# Output of a DFT surrogate for possibly hypothetical materials (not simulated directly)

N2 Zn1 Zr1 (P3m1, No. 156), point defect Al_Zr / ML-r2SCAN with HSE06 band edges (remark: further charges may be stable) / (-/0) level's depth below the conduction band minimum: 3.1 eV